Y$_4$NiPd$_3$ in Pmm2 by ML-r²SCAN -> elastic modulus c$_{44}$ 32.2 GPa
V$_2$Rh$_3$Cu in Cmmm by ML-r²SCAN -> elastic modulus c$_{44}$ 133.3 GPa
MgZr$_2$Co$_3$Bi$_3$ in Cc by ML-r²SCAN -> elastic modulus c$_{44}$ 62.3 GPa
Al$_3$Rh$_2$Au$_4$ in C2/m by ML-r²SCAN -> elastic modulus c$_{44}$ 59.8 GPa
Y$_2$Mg$_3$Ni$_2$Zn in Cm by ML-r²SCAN -> elastic modulus c$_{44}$ 42.1 GPa
Co$_2$B$_2$O$_4$F$_3$ in Imm2 by ML-r²SCAN+U -> elastic modulus c$_{44}$ 22.3 GPa
La$_5$Lu$_3$S$_8$ in P$\bar{4}$m2 by ML-r²SCAN -> elastic modulus c$_{44}$ 31.2 GPa
CoCrMn in P4mm by ML-r²SCAN -> elastic modulus c$_{44}$ 111.8 GPa